Approximate values from a learned model for materials that may not exist (not first-principles results)

With ML-r²SCAN+rVV10, we obtain for monolayer PtSe2 on Zn(10-10) an unrelaxed W_sep of 0.50 J m⁻². With ML-r2SCAN, we obtain for RbCoSeO4 [P63] a hole effective mass mp* of 21.8 m₀. With ML-r²SCAN+rVV10, we obtain for CaSn4S5 [Immm] a me* of 0.204 m₀. Calculations on the (100) surface of Ca3Sc2O5F2 [I4/mmm] (from the bulk band edges) with ML-HSE06 yield a valence band maximum below the vacuum level of 5.26 eV. Calculations on monoclinic Mg₂TeSe [Cm, No. 8] with ML-r²SCAN and r²SCAN+rVV10 yield a total (electronic + ionic) dielectric constant of 7.1. With ML-PBEsol, we obtain for hexagonal TmHfN₂ [P6₃/mmc, No. 194] a formation energy from the elements of -1.89 eV/atom. Calculations on a (201̄) slab of monoclinic Na₂TiSe₃ [C2/m, No. 12] with ML-r²SCAN+rVV10 yield a surface energy of 0.44 J m⁻². With ML-r²SCAN on a learned potential's paths, we obtain for calcium hopping between interstitial positions in monoclinic Ca₄La₂NiPd₈ [C2/m, No. 12] (path: the easiest) a barrier height for migration of 0.50 eV. Calculations on triclinic Zr(CO₃)₂ [P1̄, No. 2] with ML-PBEsol+U yield a total (electronic + ionic) dielectric constant of 9.2. Calculations on a-Si₀.₄₁Y₀.₃₉Sr₀.₂O₁.₄₈₈N₀.₀₇₈ with ML-HSE06 (remark: a learned potential made the glass) yield a predicted bandgap with tail states of 4.88 eV. Calculations on a (210) slab of tetragonal GeTe₂ [P4₂/nmc, No. 137] with ML-r²SCAN+rVV10 yield a valence band maximum below the vacuum level of 5.05 eV. Calculations on BaZnB2O5 [C2] with ML-r2SCAN (remark: without LO-TO splitting) yield a highest phonon wavenumber at q = 0 (without LO–TO splitting) of 1399 cm-1. Calculations on amorphous 53.8In₂O₃-17.1Al₂O₃-29.1SnO₂ (mol%) with ML-r²SCAN+rVV10 (remark: a learned potential made the glass) yield a volumetric mass density of 6.24 g/cm^3. With ML-r2SCAN, we obtain for orthorhombic BaMg₂Bi₂ [Amm2, No. 38] a total (electronic + ionic) dielectric constant of 19.4. Calculations on a (0001) slab of rhombohedral LuBiO₃ [R3̄, No. 148] with ML-r2SCAN yield a valence band maximum below the vacuum level of 4.35 eV. Calculations on a (001) slab of monoclinic La₆Zn₂C [P2₁/c, No. 14] with ML-r2SCAN yield a workfunction of 2.68 eV. Calculations on AgMg(110) deposited on LaInO₃(010) with ML-r²SCAN+rVV10 (remark: this method failed a lab check) yield an interface separation energy of 2.34 J m⁻². With ML-HSEsol, we obtain for orthorhombic YAlN₂ [Pna2₁, No. 33] a predicted band-gap energy of 3.77 eV. With ML-r2SCAN, we obtain for monoclinic Li₈Y₃TiBiSe₁₂ [P2₁/c, No. 14] (remark: without LO-TO splitting) a highest phonon wavenumber at q = 0 (without LO–TO splitting) of 330 cm-1. Calculations on amorphous Si52Mg45P3 oxide with ML-r²SCAN with HSE06's shift (remark: a learned potential made the glass; this method failed a lab check) yield a predicted optical band gap (Tauc) of 6.03 eV. Calculations on Au(001) deposited on Sc₂O₃(110) with ML-r²SCAN+rVV10 with HSE06 band edges yield a Schottky barrier to the conduction band of 3.09 eV. With ML-r2SCAN, we obtain for amorphous SiO2/HfO2 with an oxide layer of 50% Dy and 50% Yb (remark: a learned potential made the glass; this method failed a lab check; the HfO2 is largely crystalline) a threshold voltage shift of -0.339 V. Calculations on amorphous 46Ga₂O₃-36.5CaO-17.5SnO₂ (mol%) with ML-r²SCAN+rVV10 (remark: a learned potential made the glass) yield a volumetric mass density of 4.85 g/cm^3. Calculations on N on O's site in BaNbSbO6 [P-31c] with ML-DD-RSH-CAM (remark: further charges may be stable) yield a transition level ε(0/−) measured from the VBM of 3.48 eV.